Estimated by a model fitted to DFT

At the ML-predicted r²SCAN+rVV10 level, tetragonal VNi₃(101) on defect chalcopyrite ZnAl₂Te₄(100) (remark: this method failed a lab check: work of separation) shows a work of separation of 2.2 J/m².